Crystal, Space group, Theory, Total (electronic + ionic) dielectric constant
orthorhombic TiNi2O4, Cmmm, ML-r2SCAN+U and HSE06, 17